Properties predicted by machine learning for real and hypothetical materials:

We ran ML-HSE06 with spin–orbit coupling on the Ga₀.₇₅In₀.₂₅As/ZnS₀.₁₈₇₅Se₀.₇₅Te₀.₀₆₂₅ heterojunction on a (001) Si₀.₁₂₅Ge₀.₈₇₅ substrate (remark: this method failed a lab check) and found that its conduction band step from In₀.₂₅Ga₀.₇₅As to ZnS₀.₁₈₇₅Se₀.₇₅Te₀.₀₆₂₅ is 0.38 eV.

We ran ML-HSE06 with spin–orbit coupling on Al0.0625Ga0.9375N/Mg0.375Zn0.625O on ZnO(0001) (remark: this method failed a lab check) and found that its conduction band step from Al₀.₀₆₂₅Ga₀.₉₃₇₅N to Mg₀.₃₇₅Zn₀.₆₂₅O is 0.13 eV.

When the Al₀.₀₆₂₅Ga₀.₉₃₇₅As₀.₁₈₇₅Sb₀.₈₁₂₅/In₀.₂₅Al₀.₆₂₅Ga₀.₁₂₅As₀.₃₁₂₅Sb₀.₆₈₇₅ heterojunction on a (001) ZnTe substrate is calculated with ML-HSE06 with spin–orbit coupling (remark: this method failed a lab check), the conduction band step from Al₀.₀₆₂₅Ga₀.₉₃₇₅As₀.₁₈₇₅Sb₀.₈₁₂₅ to In₀.₂₅Al₀.₆₂₅Ga₀.₁₂₅As₀.₃₁₂₅Sb₀.₆₈₇₅ is 0.41 eV.

We ran ML-HSE06 with spin–orbit coupling on In0.8125Ga0.1875As/AlAs0.625Sb0.375 on GaAs(001) (remark: this method failed a lab check) and found that its conduction band step from In₀.₈₁₂₅Ga₀.₁₈₇₅As to AlAs₀.₆₂₅Sb₀.₃₇₅ is 0.65 eV.

When the Ge/Ge₀.₈₇₅Si₀.₁₂₅ heterojunction on a (001) ZnSe substrate is calculated with ML-HSE06 with spin–orbit coupling (remark: this method failed a lab check), the conduction band step from Ge to Si₀.₁₂₅Ge₀.₈₇₅ is 0.04 eV.

When the MgTe₀.₃₁₂₅Se₀.₆₈₇₅/GaSb₀.₁₈₇₅As₀.₈₁₂₅ heterojunction on a (001) GaP₀.₀₆₂₅Sb₀.₉₃₇₅ substrate is calculated with ML-HSE06 with spin–orbit coupling (remark: this method failed a lab check), the conduction band step from MgSe₀.₆₈₇₅Te₀.₃₁₂₅ to GaAs₀.₈₁₂₅Sb₀.₁₈₇₅ is -1.05 eV.

When Al0.5Ga0.5As/InP on GaAs(001) is calculated with ML-HSE06 with spin–orbit coupling (remark: this method failed a lab check), the conduction band step from Al₀.₅Ga₀.₅As to InP is -0.55 eV.

When the In₀.₉₃₇₅Al₀.₀₆₂₅As₀.₅₆₂₅P₀.₄₃₇₅/In₀.₀₆₂₅Al₀.₀₆₂₅Ga₀.₈₇₅Sb heterojunction on a (001) InAs substrate is calculated with ML-HSE06 with spin–orbit coupling (remark: this method failed a lab check), the conduction band step from In₀.₉₃₇₅Al₀.₀₆₂₅As₀.₅₆₂₅P₀.₄₃₇₅ to In₀.₀₆₂₅Al₀.₀₆₂₅Ga₀.₈₇₅Sb is 0.64 eV.